Values estimated by a neural network for possibly hypothetical materials (not calculations)

Within ML-r²SCAN, Mg4AlGaSn4Pt10 (#6) is found to have an average sound speed v_avg of 2.2 km/s.

Within ML-r²SCAN, Be5PtTe6 (#115) (temp. 300 K) is found to have a lattice thermal conductivity at a crystallite size of 100 nm of 12 W/(m K).